Surrogate-model predictions

ML-estimated r2SCAN+rVV10 predicts that Al (001) on Ta-terminated Ta2AlC (0001) (211 MAX structure) (remark: this method has passed no lab check, and failed one on pairs that react) has an interface separation energy of 4.31 J/m2.
ML-estimated r2SCAN+rVV10 predicts that Fm-3m LaS(100) on Pm-3m NdB6(111) has a work of separation per unit area of 1.17 J/m2.
ML-estimated r2SCAN+rVV10 gives the PdGe (101) [Pnma]/BaTe (100) [Fm-3m] interface (remark: this method failed a lab check: work of separation) a work of separation per unit area of 0.94 J/m2.
ML-estimated r2SCAN+rVV10 gives the MoN (11-20) [P63mc]/Sr3V2O8 (0001) [R-3m] interface (remark: this method failed a lab check: work of separation) a work of separation per unit area of 1.89 J/m2.
ML-estimated r2SCAN+rVV10 predicts that Im-3m V(100) on R-3m CuRhO2(10-14) (remark: this method failed a lab check: work of separation) has a work of separation per unit area of 5.49 J/m2.
ML-estimated r2SCAN+rVV10 predicts that the LuMg (100) [Pm-3m]/K (100) [Im-3m] interface has a work of separation per unit area of 0.59 J/m2.
ML-estimated r2SCAN+rVV10 gives the CuAl2 (101) [I4/mcm]/Zr3GeO8 (103) [I-42m] interface (remark: this method failed a lab check: work of separation) a work of separation per unit area of 2.37 J/m2.
ML-estimated r2SCAN+rVV10 gives the CaAg (010) [Cmcm]/Sn (110) [I41/amd] interface a work of separation per unit area of 1.63 J/m2.